Estimated by a model fitted to DFT

Crystal & Method & Remark & Result \\
\hline
Ag (111) [Fm-3m] deposited on Ag2F (01-11) [P-3m1] & ML-r2SCAN+rVV10 & - & separation work 1.65 J/m² \\
YRh2 (111) [Fd-3m] deposited on CoB (001) [Pnma] & ML-r2SCAN+rVV10 & - & separation work 4.21 J/m² \\
AuSn (0001) [P6_3/mmc] deposited on SiC (100) [F-43m] & ML-r2SCAN+rVV10 & this method failed a lab check: work of separation & separation work 3.64 J/m² \\
NbN (10-11) [P-6m2] deposited on CaI2 (0001) [P-3m1] & ML-r2SCAN+rVV10 & this method failed a lab check: work of separation & separation work 0.59 J/m² \\
Co (0001) [P6_3/mmc] deposited on WSe2 (0001) [P6_3/mmc] & ML-r2SCAN+rVV10 & this method failed a lab check: work of separation & separation work 0.88 J/m² \\
TaNi2 (001) [I4/mmm] deposited on MgTe2 (100) [Pa-3] & ML-r2SCAN+rVV10 & this method failed a lab check: work of separation & separation work 2.1 J/m² \\
TaO2 (101) [P4_2/mnm] deposited on LiZn (111) [Fd-3m] & ML-r2SCAN+rVV10 & - & separation work 1.44 J/m² \\
YSi2 (001) [I4_1/amd] deposited on Hg3S2Cl2 (100) [I2_13] & ML-r2SCAN+rVV10 & this method failed a lab check: work of separation & separation work 0.89 J/m² \\
P42/nmc HgI2(001) on Fm-3m CaTe(100) & ML-r2SCAN+rVV10 & - & separation work 0.36 J/m² \\
P42/nmc HfO2(001) on I4mm BaSrTi2O6(110) [perovskite (100)] & ML-r2SCAN+rVV10 & - & separation work 1.55 J/m² \\
Na2PtO2 (010) [Immm] deposited on ZrS2 (0001) [P-3m1] & ML-r2SCAN+rVV10 & - & separation work 0.7 J/m² \\
YAg (111) [Pm-3m] deposited on Nb5Si3 (110) [I4/mcm] & ML-r2SCAN+rVV10 & - & separation work 2.78 J/m² \\
Al4CO4 (110) [Cmc2_1] deposited on CdF2 (111) [Fm-3m] & ML-r2SCAN+rVV10 & - & separation work 1.4 J/m² \\
Au (111) [Fm-3m] deposited on AgInSe2 (110) [I-42d] & ML-r2SCAN+rVV10 & this method failed a lab check: work of separation & separation work 0.92 J/m² \\
Pnma PtSi(011) on P6/mmm NbAu2(10-10) & ML-r2SCAN+rVV10 & - & separation work 3.34 J/m² \\
ScB2 (11-20) [P6/mmm] deposited on Hf2Ge (101) [I4/mcm] & ML-r2SCAN+rVV10 & - & separation work 3.2 J/m² \\
Pt (001) bonded to BaF2 (110) & ML-r2SCAN+rVV10 & this method failed a lab check: a work of adhesion's change between two substrates & ideal work of separation (W_sep) 0.54 J/m² \\
Fm-3m Pt(111) on P4/mbm Nb3Si2(110) & ML-r2SCAN+rVV10 & - & separation work 5.54 J/m² \\
Cmcm TiSi2(021) on Fm-3m MgS(100) & ML-r2SCAN+rVV10 & this method failed a lab check: work of separation & separation work 0.39 J/m² \\
WTe2 (001) [Pmn2_1] deposited on CdCl2 (0001) [R-3m] & ML-r2SCAN+rVV10 & this method failed a lab check: work of separation & separation work 0.21 J/m² \\
Co (110) [Fm-3m] deposited on ZrCoBi (100) [F-43m] & ML-r2SCAN+rVV10 & this method failed a lab check: work of separation & separation work 2.94 J/m² \\
ScGe2 (010) [Cmcm] deposited on MgGeO3 (110) [C2/c] & ML-r2SCAN+rVV10 & this method failed a lab check: work of separation & separation work 1.32 J/m² \\
Sb2Te3 (0001) [R-3m] deposited on PbF2 (111) [Fm-3m] & ML-r2SCAN+rVV10 & - & separation work 0.35 J/m² \\
Zr3AlN (021) [Cmcm] deposited on SrGeTeO6 (11-20) [P312] & ML-r2SCAN+rVV10 & this method failed a lab check: work of separation & separation work 4.3 J/m² \\